Approximate values: calculated results with some random noise added.

For a system consisting of a substitutional Mn impurity (Al or Ga site) at the AlAs/GaAs(001) interface (areal density 1.56 × 10¹⁴ cm⁻²), the approximate DFT (r2SCAN) partition energy in AlAs relative to GaAs is about 0.13 eV.
For the partition energy in In0.25Ga0.75As relative to GaAs of a substitutional Al impurity (Ga or In site) at the In0.25Ga0.75As/GaAs(001) interface (areal density 1.56 × 10¹⁴ cm⁻²), approximate DFT (r2SCAN) yields about 0.1 eV.
The table lists the approximate DFT (r2SCAN) partition energy ΔE_part (in Ge relative to in Si) for the H interstitial at the interface between Ge and the Si(001) substrate (areal density 1.69 × 10¹⁴ cm⁻²) as about 0.28 eV.
For scandium incorporated on aluminum, gallium or indium sites at the interface between In0.5Al0.5As and the In0.5Ga0.5As(001) substrate (areal density 1.44 × 10¹⁴ cm⁻²), the approximate hybrid DFT (HSE06) partition energy in In0.5Al0.5As relative to In0.5Ga0.5As is 0.11 eV.
[approximate hybrid DFT (HSE06)] The partition energy in AlAs relative to GaAs for In in place of Al or Ga at the interface of AlAs on GaAs(001) (1.56×10¹⁴ per cm²) is about 0.1 eV.
Within approximate DFT (r2SCAN), the dopant energy difference (Si0.5Ge0.5 interior minus Si interior) for antimony substituted for germanium or silicon at the interface of Si0.5Ge0.5 grown on Si(001) (areal density 1.69 × 10¹⁴ cm⁻²) (remark: the alloy is an ordered stand-in) comes to about -0.14 eV.
Question: For bismuth substituted for germanium or silicon at the interface of Si0.5Ge0.5 grown on Si(111) (areal density 1.95 × 10¹⁴ cm⁻²) (remark: the alloy is an ordered stand-in), what is the dopant energy difference (Si0.5Ge0.5 interior minus Si interior) in approximate DFT (r2SCAN)? Answer: 0.08 eV.
For the partition energy in AlAs relative to GaAs of a substitutional In impurity (Al or Ga site) at the AlAs/GaAs(001) interface (areal density 1.56 × 10¹⁴ cm⁻²), approximate DFT (r2SCAN) yields about -0.14 eV.
According to approximate hybrid DFT (HSE06), the partition energy in In0.5Ga0.5As relative to InP for a substitutional Al impurity (Ga or In site) at the In0.5Ga0.5As/InP(001) interface (areal density 1.43 × 10¹⁴ cm⁻²) equals 0.23 eV.
Going by approximate hybrid DFT (HSE06), the partition energy in In0.25Ga0.75As relative to GaAs for Zn in place of Ga or In at the interface of In0.25Ga0.75As on GaAs(001) (1.56×10¹⁴ per cm²) should be -0.18 eV.
For the dopant energy difference (Si0.5Ge0.5 interior minus Si interior) for Cu (interstitial) at the boundary between the Si0.5Ge0.5 layer and the underlying Si(001) (areal density 1.69 × 10¹⁴ cm⁻²) (remark: another sort of site lies lower; the alloy is an ordered stand-in), the approximate DFT (r2SCAN) value is 0.24 eV.
This section concerns Cu_i at the In0.5Al0.5As/InP(001) heterointerface (areal density 1.43 × 10¹⁴ cm⁻²), whose partition energy in In0.5Al0.5As relative to InP in approximate hybrid DFT (HSE06) is about -0.13 eV.
For the partition energy in Al0.25Ga0.75As relative to GaAs for Sb_As at the Al0.25Ga0.75As/GaAs(001) interface (areal density 1.56 × 10¹⁴ cm⁻²), the approximate DFT (r2SCAN) value is 0.03 eV.
The approximate hybrid DFT (HSE06) functional places the partition energy in Al0.25Ga0.75As relative to GaAs for a substitutional Cd impurity (Al or Ga site) at the Al0.25Ga0.75As/GaAs(001) interface (areal density 1.56 × 10¹⁴ cm⁻²) at about -0.01 eV.
We consider a substitutional Cd impurity (Ga or In site) at the In0.5Ga0.5P/GaAs(001) interface (areal density 1.56 × 10¹⁴ cm⁻²), for which the approximate hybrid DFT (HSE06) partition energy in In0.5Ga0.5P relative to GaAs is about 0.01 eV.
The entry for indium substituted for germanium or silicon at the interface of Si0.75Ge0.25 grown on Si(110) (areal density 1.19 × 10¹⁴ cm⁻²) (remark: the alloy is an ordered stand-in) records the approximate DFT (r2SCAN) dopant energy difference (Si0.75Ge0.25 interior minus Si interior) as about -0.2 eV.
